These calculated values have been blurred a little, so none is exact

β-Si3N4, nearest-neighbour pair of the Si_N substitutional defect and a single O atom replacing N by approximate HSE06 -> transition level above valence band (0/-1) 3.69 eV
hexagonal La2O3, N_O substitutional defect adjacent to Ge substituting for La by approximate HSE06 -> position of the +3/+2 level above the VBM 1.62 eV
monoclinic HfO2, Ba at a site normally held by Hf immediately neighbouring interstitial Cu by approximate HSE06 -> 0/-1 ionization level above the VBM 3 eV
diamond cubic Si, tellurium substituting for silicon beside sulfur at a silicon site by approximate HSE06 -> transition level above valence band (+1/0) 1.4 eV
α-Al2O3, Y in place of one Al atom by approximate HSE06 -> thermodynamic +1/0 level above the valence band 0.24 eV
wurtzite GaN (space group P63mc), Sc substituting for Ga and a single Ga vacancy side by side by approximate HSE06 (remark: Sc_Ga–v_Ga can rearrange into a lower defect) -> binding energy (positive if they attract) (between neutral defects) -0.11 eV
4H-SiC, first-neighbour pair formed by one P atom in place of a host Si atom and the C monovacancy by approximate HSE06 -> binding energy associated with P_Si(+1) + v_C(0) → P_Si–v_C(+1) 0.89 eV
α-quartz SiO2 (space group P3221), complex of substitutional Zr on the Si site and a single F interstitial at nearest-neighbour separation by approximate HSE06 (remark: Zr_Si–F_i can rearrange into a lower defect; F_i can rearrange into a lower defect) -> binding energy with the Fermi level at the conduction band's bottom 0.21 eV
Hf0.5Zr0.5O2 in hafnia's polar orthorhombic form, with Hf and Zr in alternate (001) planes, Y on the Zr sublattice paired with Y occupying one Hf site at nearest-neighbour distance by approximate HSE06 -> thermodynamic 0/-2 level above the valence band 0.65 eV